Properties predicted by machine learning for known or invented materials.

When O on N's site in MgHfN2 (space group I41/amd) is calculated with ML-HSE06 (remark: further charges may be stable), the transition level ε(+/0) measured from the VBM is 1.77 eV. We ran ML-HSE06 on a lutetium substitutional on strontium in SrSnN2 (space group R-3m, No. 166) (remark: further charges may be stable) and found that its transition level ε(+/0) measured from the VBM is 2.15 eV. We ran ML-HSE06 on a bromine substitutional on selenium in YScSe3 (space group C2/m, No. 12) (remark: further charges may be stable) and found that its transition level ε(+/0) measured from the VBM is 1.40 eV. We ran ML-HSE06 on the hydrogen interstitial in TbZn2PO6 (space group P21, No. 4) (remark: further charges may be stable; 4f levels left out) and found that its transition level ε(+/0) measured from the VBM is 4.30 eV.